Properties predicted by machine learning for real and hypothetical materials:

When HgGa2Br6 (C2/m) is calculated with ML-r2SCAN+U+rVV10, the estimated electronic band gap Eg with SOC included is 2.69 eV.
We ran ML-r2SCAN+rVV10 on P4mm PbTiO3(100) on F-43m ZnS(110) and found that its interface dipole is -0.93 eV.
When AuPb2 on 6H-SiC(000-1) is calculated with ML-r2SCAN with HSE06 band edges (remark: this method failed a lab check), the Schottky barrier height for holes is 1.46 eV.
We ran ML-PBEsol on Mg3SnIn3 (C2/m) and found that its Young's modulus is 32.9 GPa.
We ran ML-r2SCAN+rVV10 on Cr(110) on K-ended KMgF3(001) (cubic perovskite structure) and found that its interfacial separation is 2.81 Å.
When Sr2ZnAl2 (Immm) is calculated with ML-r2SCAN, the 700–1350 nm absorption cross section per volume of a sphere in water in the small-particle limit is 5.63 μm²/μm³.
When a-Si–Se–S (27 at.% Si, 27 at.% Se and 46 at.% S) is calculated with ML-r2SCAN+rVV10 (remark: a learned potential made the glass), the average coordination number is 2.5.
We ran ML-r2SCAN on Fe2CoAs (F-43m) and found that its lightness in the CIE L*a*b* color space is 80.3.